# Predictions of a model fitted to DFT (not calculations)

We ran ML-DFT-r2SCAN on HfTi4Zn in P4/mmm and found that its formation energy with spin-orbit coupling is 0.0 eV/atom.
We ran ML-DFT-r2SCAN on silver gallate in Pna2$_1$ and found that its largest clamped film e31f is 0.9 C/m².
When Ca$_3$La$_3$Ga$_2$Bi$_5$ in R-3m is calculated with ML-r2SCAN+rVV10, the least unscreened plasma energy over polarisations is 1.2 eV.
When Ti$_2$CuAl$_3$ in P6$_3$/mmc is calculated with ML-DFT-r2SCAN, the elastic constant (C33) is 257 GPa.
When SrHf3Zr4N8 in R-3m is calculated with ML-DFT-r2SCAN, the states at the Fermi level is 0.25 per eV per atom.
When Y$_4$ZnAl$_3$ in R-3m is calculated with ML-DFT-r2SCAN, the highest plasma frequency is 3.5 eV.
When Ho2Fe5Co5P6 in P3m1 is calculated with ML-DFT-r2SCAN, the mean sound speed is 3.9 km/s.
When RbFeTiO$_4$ in P-1 is calculated with ML-DFT-r2SCAN, the density is 3.4 g/cm³.
When Ra$_2$ZnO$_3$ in C2/c is calculated with ML-r2SCAN, of the electrons alone, at long wavelengths, the birefringence is 0.04.
When Sc$_4$Ag$_3$Sn in R-3m is calculated with ML-DFT-r2SCAN, the interband ε2 (2 eV) is 12.
When Fr$_3$Pb$_2$F$_9$ in P-3m1 is calculated with ML-r2SCAN shifted to the HSE06 gap, the refractive index at 589 nm (along c) is 1.7.
We ran ML-DFT-r2SCAN on Ca$_2$Ni$_3$AlSi$_4$ in P-4m2 (remark: probably metallic, and in good metals electrons carry most of the heat) and found that its minimum lattice thermal conductivity is 1.3 W/(m K).
We ran ML-DFT-r2SCAN on Cu8AuAl2 in C2/m and found that its cohesive energy is 3.9 eV/atom.
We ran ML-DFT-r2SCAN on Zn3SnTe3As2 in P-31c and found that its distance to the next valence band is 0.08 eV.
When Y$_{12}$Co$_6$Sn in Im-3 is calculated with ML-DFT-r2SCAN, the log moment slope with log volume is 3.1.
We ran ML-r2SCAN with HSE06 band edges on an O interstitial in CaSi(BO$_3$)$_2$ in R-3 (under the most favorable growth conditions for the defect) (remark: further charges may be stable) and found that its formation energy with Fermi level at valence band top (charge +2) is 2.1 eV.